# Output of a DFT surrogate for materials that may not exist

Q: What does ML-r²SCAN+rVV10 give for Ge8Te3Se4S [P-1]?
A: The compression modulus is 30.3 GPa.

Q: What does ML-r2SCAN meta-GGA give for crystalline V3Sb on amorphous Al2O3 (remark: a learned potential made the glass; this method failed a lab check)?
A: The eWF is 4.02 eV.

Q: What does ML-r²SCAN+rVV10 and HSE06 give for Ba5Ca5Mg3Zn2Se15 [P-42m, no. 111]?
A: The εs is 11.9.

Task: estimate the ML-r²SCAN with HSE06 band edges result for F incorporated on the O sublattice in Ca2PtSnO6 [P2_1/c, no. 14] (under the most favorable growth conditions for the defect) (remark: further charges may be stable).
Answer: E_form (EF at midgap) 1.41 eV

Q: What does ML-r²SCAN with HSE06 band edges give for Nb3Ge on 3C-SiC(001) (remark: this method failed a lab check)?
A: The n-type Schottky barrier height is 0.41 eV.

Task: estimate the ML-r²SCAN+rVV10 result for Cd(0001)/corundum-structured Al2O3(01−12) (remark: this method failed a lab check).
Answer: separation work 0.62 J m-2

Task: estimate the ML-r2SCAN meta-GGA result for Ba2CaNpO6 [P21/c].
Answer: CBM effective mass 22.0 mₑ

Q: What does ML-r2SCAN meta-GGA give for Ba10Cu2W3Cl6O19 [R3]?
A: The mh* is 15.8 mₑ.

Task: estimate the ML-r2SCAN meta-GGA result for La2PrI5F4 [C222_1, no. 20] (remark: without LO-TO splitting).
Answer: highest optical phonon frequency at Γ 342 cm⁻¹

Task: estimate the ML-r2SCAN meta-GGA result for CaYMgSn [F-43m, no. 216].
Answer: elastic shear modulus 28.3 GPa

Q: What does ML-r2SCAN meta-GGA give for a HfGe2/6H-SiC(000-1) Schottky contact?
A: The specific interface energy γi is 1.45 J m-2.

Q: What does ML-GGA-PBEsol give for MnNi9Ge2 [P4/mmm]?
A: The room-temperature resistivity is 24.2 uOhm cm.

Q: What does ML-HSE06 hybrid DFT give for Zn on the Te site in MgZnTe2 [R3m, no. 160] (remark: further charges may be stable)?
A: The ε(0/-1) − Ev is 1.83 eV.

Q: What does ML-r²SCAN and r²SCAN+rVV10 give for Rb3Al2Ag5S7 [P3m1, no. 156]?
A: The εs is 8.7.

Task: estimate the ML-r²SCAN+rVV10 result for Ga in dilute solid solution in elemental antimony [R-3m, no. 166].
Answer: E_sol relative to the pure solute element 0.24 eV

Task: estimate the ML-r²SCAN with HSE06 band edges result for an As monovacancy in SrGe7As10 [Fm-3m, no. 225] (remark: further charges may be stable).
Answer: ε(+1/0) − Ev 0.28 eV

Task: estimate the ML-r2SCAN meta-GGA result for SiBN:H glass (13 at.% Si, 62 at.% B, 14 at.% N and 11 at.% H, ρ = 2.488 g/cm³) (remark: a learned potential made the glass).
Answer: static relative permittivity εr 14.9

Q: What does ML-RPBE give for the (010) surface of Mn2WNb4Sb [C2/m]?
A: The CO adsorption energy (RPBE) is -2.22 eV.

Q: What does ML-r2SCAN meta-GGA give for Si27.8Mg8.3O63.9 glass (remark: a learned potential made the glass)?
A: The predicted gap with tail states is 4.49 eV.

Q: What does ML-r²SCAN+rVV10 give for the (120) Br7SnTe8 surface [P-1, no. 2]?
A: The ionization energy is 5.83 eV.

Task: estimate the ML-HSE06 hybrid DFT result for NaLiAg2I4 [I-4, no. 82].
Answer: predicted VBM–CBM gap 3.55 eV

Task: estimate the ML-r2SCAN meta-GGA result for the a-SiO2/a-HfO2 interface with Nb–Sn oxide interlayer (cation ratio 50:50) (remark: a learned potential made the glass; this method failed a lab check; the HfO2 is largely crystalline).
Answer: Vth change -0.159 V

Q: What does ML-r²SCAN+rVV10 give for the (101) NaAgGeS3 surface [P1, no. 1]?
A: The ionization energy is 5.33 eV.

Q: What does ML-r²SCAN+rVV10 with HSE06 band edges give for K(110)/AlF3(11−20)?
A: The n-type Schottky barrier height is 1.25 eV.

Task: estimate the ML-r²SCAN+rVV10 result for the (11-2) Sn2Y3Te6 surface [C2/m, no. 12].
Answer: work function 4.26 eV

Task: estimate the ML-r2SCAN meta-GGA result for Sr4Ca2Mg3Mo3O18 [P-1, no. 2].
Answer: εs 28.1

Q: What does ML-r²SCAN with HSE06's shift give for Nb18.5Ta8.1Ti2.3O71.1 glass (remark: a learned potential made the glass; this method failed a lab check)?
A: The predicted Tauc bandgap Eg is 4.20 eV.

Q: What does ML-HSE06+SOC give for the Si1−xGex (x = 0.8125)/In0.1875Al0.6875Ga0.125As heterojunction, pseudomorphic on Si0.75Ge0.25(001) (remark: this method failed a lab check)?
A: The valence band step from In0.1875Al0.6875Ga0.125As to Si0.1875Ge0.8125 is 0.72 eV.

Task: estimate the ML-r²SCAN+rVV10 result for amorphous Si25Ge25In17Te33 (remark: a learned potential made the glass).
Answer: material density 5.11 g/cm3

Task: estimate the ML model of a dielectric-dependent hybrid+SOC result for Ba0.5Ca0.5SnO3/LaScO3 on SrTiO3(001) (remark: this method failed a lab check).
Answer: conduction band step from Ba0.5Ca0.5SnO3 to LaScO3 2.69 eV

Task: estimate the ML-HSE06 hybrid DFT result for N incorporated on the O sublattice in AlCrO3 [P-31m, no. 162] (remark: further charges may be stable).
Answer: ε(+1/0) − Ev 0.73 eV

Q: What does ML-r2SCAN meta-GGA give for BaIrSn3 [I4mm, no. 107]?
A: The compression modulus is 72 GPa.